Approximate values from a learned model for real and hypothetical materials (not calculations).

We ran ML-DFT-r2SCAN on a single Au ↔ Pd site swap in Pd-Au-Zn-Al compound PdAuZnAl (Pbcm) (charge: 0) and found that its energy to exchange two nearby atoms is 0.14 eV.